Estimates for ideal, clean interfaces

[ML-estimated r²SCAN+rVV10] V3Sb(110) (Pm-3n) grown on ZrO2(001) (P4_2/nmc) (remark: this method failed a lab check: work of separation): separation work = 2.71 J/m2